# Estimates from a network trained on simulations for known or invented materials (not first-principles results)

With ML-r2SCAN+rVV10 with HSE06 band edges, we obtain for interstitial Se in Ge2HgSe3 (space group Cc) (remark: further charges may be stable) a transition level above valence band (0/-1) of 0.81 eV.